Machine-learning estimates, not calculations

[ML-r²SCAN+rVV10] P42/mnm TaO2(110) on Fm-3m Rb2O(110) (remark: this method failed a lab check: work of separation): work of separation = 1.48 J m⁻²
[ML-r²SCAN+rVV10] cubic LaAlO3 (110) grown on monoclinic HfSe3 (10-1): work of separation = 0.84 J m⁻²
[ML-r²SCAN+rVV10] NaCl-type NaI (110) grown on cubic RuSi (110): work of separation = 0.75 J m⁻²
[ML-r²SCAN+rVV10] Fm-3m Ag(100) on P63/mmc Cr2AlC(0001): work of separation = 3.02 J m⁻²
[ML-r²SCAN+rVV10] cubic HfW2 (100) grown on monoclinic ScTaO4 (110) (remark: this method failed a lab check: work of separation): work of separation = 2.18 J m⁻²
[ML-r²SCAN+rVV10] R-3c Al2O3(01-12) on P4/mbm KAlF4(001): work of separation = 0.46 J m⁻²
[ML-r²SCAN+rVV10] body-centered cubic W (110) grown on γ-Ca2GeO4 (100) (remark: this method failed a lab check: work of separation): work of separation = 0.96 J m⁻²
[ML-r²SCAN+rVV10] CrSi2-type NbGe2 (10-10) grown on cubic HfRu (100): work of separation = 4.09 J m⁻²
[ML-r²SCAN+rVV10] Pnnm FeAs2(010) on Pnma CaTiO3(010): work of separation = 0.55 J m⁻²
[ML-r²SCAN+rVV10] rhombohedral RbSmSe2 (10-14) grown on trigonal SrMg2Sb2 (0001): work of separation = 0.66 J m⁻²
[ML-r²SCAN+rVV10] cubic RuS2 (100) grown on cubic CdSe (110): work of separation = 0.5 J m⁻²
[ML-r²SCAN+rVV10] orthorhombic ScGe2 (021) grown on hexagonal Re (10-11): work of separation = 4.1 J m⁻²